Values estimated by a neural network for known or invented materials (not calculations)

[ML-r2SCAN+rVV10] Rh(001) on PbWO4(101) (scheelite structure) (remark: this method failed a lab check): separation work = 1.00 J m-2
[ML-r2SCAN+rVV10] Au(001) in contact with Co-terminated FeSi-type CoSi(111) (remark: this method failed a lab check): separation work = 2.66 J m-2
[ML-r2SCAN+rVV10] Sr(001) in contact with GeO2(110) (rutile type) (remark: this method failed a lab check): separation work = 2.46 J m-2
[ML-r2SCAN+rVV10] Rh(111) in contact with tugarinovite-type WO2(111) (remark: this method failed a lab check): separation work = 2.35 J m-2
[ML-r2SCAN+rVV10] W(110) in contact with ZrO2(−111) (baddeleyite type) (remark: this method failed a lab check): separation work = 1.85 J m-2
[ML-r2SCAN+rVV10] TiAl(101) on TaN-ended Ta2N(−12−11) (ε-Fe2N structure) (remark: this method failed a lab check): separation work = 3.80 J m-2
[ML-r2SCAN+rVV10] W(110) in contact with wurtzite-type GaN(10−10) (remark: this method failed a lab check): separation work = 3.00 J m-2
[ML-r2SCAN+rVV10] Rh(001) in contact with tungsten carbide-type MoC(10−11) (remark: this method failed a lab check): separation work = 4.94 J m-2